Estimated by a model fitted to DFT

## film of Ni3B(010) on Zr(10-11)
ML-estimated r2SCAN+rVV10 results
ideal work of separation: 5.1 J m⁻²

## Li(110)/Ta2Si(112) (CuAl2 structure) interface
ML-estimated r2SCAN+rVV10 results
remark: this method has passed no lab check, and failed one on pairs that react
ideal work of separation: 2.1 J m⁻²